# ML estimates (not simulated directly)

With ML-HSE06 + spin-orbit coupling, we obtain for a Ge0.5Si0.5/Si0.8125Ge0.15625Sn0.03125 heterostructure, pseudomorphic on Si0.75Ge0.25(001) (remark: this method failed a lab check) a hole barrier from the first layer into the second of 0.23 eV. With ML-HSE06 + spin-orbit coupling, we obtain for a Ga0.8125Al0.1875As/Ge0.875Si0.125 heterostructure, pseudomorphic on Si0.75Ge0.25(001) (remark: this method failed a lab check) a hole barrier from the first layer into the second of -0.57 eV. Calculations on a Ga0.8125Al0.1875Sb/Al0.125Ga0.875As0.5625Sb0.4375 heterostructure, pseudomorphic on GaAs(001) with ML-HSE06 + spin-orbit coupling (remark: this method failed a lab check) yield a hole barrier from the first layer into the second of 0.54 eV. With ML-HSE06 + spin-orbit coupling, we obtain for GaAs0.3125P0.6875/In0.1875Al0.25Ga0.5625As on AlAs0.6875Sb0.3125(001) (remark: this method failed a lab check) a hole barrier from the first layer into the second of 0.06 eV. With ML-HSE06 + spin-orbit coupling, we obtain for a Si0.78125Ge0.1875Sn0.03125/Ge0.125Si0.875 heterostructure, pseudomorphic on GaAs(001) (remark: this method failed a lab check) a hole barrier from the first layer into the second of 0.07 eV. With ML-HSE06 + spin-orbit coupling, we obtain for a Ga0.75In0.25As/Hg0.0625Zn0.9375Se0.9375Te0.0625 heterostructure, pseudomorphic on In0.125Al0.875Sb(001) (remark: this method failed a lab check) a hole barrier from the first layer into the second of 0.60 eV. Calculations on a GaSb0.3125As0.6875/GaP0.5625As0.4375 heterostructure, pseudomorphic on GaAs(001) with ML-HSE06 + spin-orbit coupling (remark: this method failed a lab check) yield a hole barrier from the first layer into the second of 0.63 eV. With ML-HSE06 + spin-orbit coupling, we obtain for an In0.0625Al0.0625Ga0.875As0.9375Sb0.0625/Zn0.3125Cd0.6875S0.9375Se0.0625 heterostructure, pseudomorphic on InP(001) (remark: this method failed a lab check) a hole barrier from the first layer into the second of 1.39 eV. Calculations on a Ga0.4375In0.5625As/Ga0.0625In0.9375P heterostructure, pseudomorphic on InAs(001) with ML-HSE06 + spin-orbit coupling (remark: this method failed a lab check) yield a hole barrier from the first layer into the second of 0.35 eV. With ML-HSE06 + spin-orbit coupling, we obtain for a Ge0.53125Si0.46875/Ge0.21875Si0.78125 heterostructure, pseudomorphic on Ge(001) (remark: this method failed a lab check) a hole barrier from the first layer into the second of 0.15 eV. With ML-HSE06 + spin-orbit coupling, we obtain for a Ga0.75Al0.25N/In0.125Al0.4375Ga0.4375N heterostructure, pseudomorphic on Al0.625Ga0.375N(10−10) (remark: this method failed a lab check) a hole barrier from the first layer into the second of -0.08 eV. With ML-HSE06 + spin-orbit coupling, we obtain for a ZnTe/In0.3125Al0.6875As0.9375P0.0625 heterostructure, pseudomorphic on InP(001) (remark: this method failed a lab check) a hole barrier from the first layer into the second of 0.39 eV. With ML-HSE06 + spin-orbit coupling, we obtain for an In0.25Ga0.75As0.75Sb0.25/CdS heterostructure, pseudomorphic on InP(001) (remark: this method failed a lab check) a hole barrier from the first layer into the second of 1.64 eV. With ML-HSE06 + spin-orbit coupling, we obtain for an AlP0.5625As0.4375/In0.375Al0.625As0.75P0.25 heterostructure, pseudomorphic on InP(001) (remark: this method failed a lab check) a hole barrier from the first layer into the second of -0.15 eV. Calculations on a GaSb/Cd0.1875Zn0.8125Te heterostructure, pseudomorphic on AlSb(001) with ML-HSE06 + spin-orbit coupling (remark: this method failed a lab check) yield a hole barrier from the first layer into the second of 0.74 eV. Calculations on an In0.1875Al0.3125Ga0.5As/Ga0.0625Al0.9375As heterostructure, pseudomorphic on Al0.75Ga0.25As(001) with ML-HSE06 + spin-orbit coupling (remark: this method failed a lab check) yield a hole barrier from the first layer into the second of 0.44 eV. Calculations on a Ge0.875Si0.125/Ge0.8125Si0.1875 heterostructure, pseudomorphic on AlP(001) with ML-HSE06 + spin-orbit coupling (remark: this method failed a lab check) yield a hole barrier from the first layer into the second of 0.06 eV. With ML-HSE06 + spin-orbit coupling, we obtain for In0.4375Ga0.5625P/Zn0.875Cd0.125Se0.9375Te0.0625 on GaAs(001) (remark: this method failed a lab check) a hole barrier from the first layer into the second of 0.22 eV. With ML-HSE06 + spin-orbit coupling, we obtain for an In0.375Al0.5Ga0.125As0.1875P0.8125/Al0.375Ga0.625As0.4375P0.5625 heterostructure, pseudomorphic on AlAs0.25P0.75(001) (remark: this method failed a lab check) a hole barrier from the first layer into the second of -0.09 eV. Calculations on a Ga0.375In0.625As/AlAs heterostructure, pseudomorphic on InP(001) with ML-HSE06 + spin-orbit coupling (remark: this method failed a lab check) yield a hole barrier from the first layer into the second of 0.42 eV. With ML-HSE06 + spin-orbit coupling, we obtain for Mg0.125Cd0.1875Zn0.6875O/Al0.125Ga0.875N on Mg0.1875Zn0.8125O(0001) (remark: this method failed a lab check) a hole barrier from the first layer into the second of 0.07 eV. Calculations on an In0.75Ga0.25As0.75Sb0.25/Al0.625Ga0.375As0.8125Sb0.1875 heterostructure, pseudomorphic on InP(001) with ML-HSE06 + spin-orbit coupling (remark: this method failed a lab check) yield a hole barrier from the first layer into the second of 0.42 eV. With ML-HSE06 + spin-orbit coupling, we obtain for an In0.5625Ga0.4375As0.8125P0.1875/Ga0.5In0.5As heterostructure, pseudomorphic on InP(110) (remark: this method failed a lab check) a hole barrier from the first layer into the second of -0.06 eV. Calculations on a Ga0.5In0.5As/AlAs heterostructure, pseudomorphic on In0.375Ga0.625As(001) with ML-HSE06 + spin-orbit coupling (remark: this method failed a lab check) yield a hole barrier from the first layer into the second of 0.49 eV. With ML-HSE06 + spin-orbit coupling, we obtain for an InAs/GaSb0.75As0.25 heterostructure, pseudomorphic on InP(001) (remark: this method failed a lab check) a hole barrier from the first layer into the second of -0.48 eV. Calculations on an Al0.4375In0.5625As/GaSb0.3125As0.6875 heterostructure, pseudomorphic on In0.75Al0.25As(001) with ML-HSE06 + spin-orbit coupling (remark: this method failed a lab check) yield a hole barrier from the first layer into the second of -0.59 eV. With ML-HSE06 + spin-orbit coupling, we obtain for AlAs0.1875P0.8125/InP on InP(001) (remark: this method failed a lab check) a hole barrier from the first layer into the second of -0.08 eV. Calculations on In0.5625Ga0.4375As/Hg0.3125Cd0.6875S0.5625Se0.4375 on InP(001) with ML-HSE06 + spin-orbit coupling (remark: this method failed a lab check) yield a hole barrier from the first layer into the second of 0.75 eV. Calculations on an InAs/Ga0.9375Al0.0625Sb heterostructure, pseudomorphic on InAs(110) with ML-HSE06 + spin-orbit coupling (remark: this method failed a lab check) yield a hole barrier from the first layer into the second of -0.61 eV. Calculations on a Hg0.625Cd0.375S0.125Te0.875/InSb heterostructure, pseudomorphic on CdS0.1875Te0.8125(110) with ML-HSE06 + spin-orbit coupling (remark: this method failed a lab check) yield a hole barrier from the first layer into the second of -0.48 eV. With ML-HSE06 + spin-orbit coupling, we obtain for Hg0.6875Cd0.3125S0.8125Se0.1875/GaAs0.5Sb0.5 on Zn0.6875Cd0.3125Se(001) (remark: this method failed a lab check) a hole barrier from the first layer into the second of -0.99 eV. Calculations on an In0.25Ga0.75As0.6875P0.3125/Ga0.625Al0.375As heterostructure, pseudomorphic on InP(110) with ML-HSE06 + spin-orbit coupling (remark: this method failed a lab check) yield a hole barrier from the first layer into the second of 0.07 eV.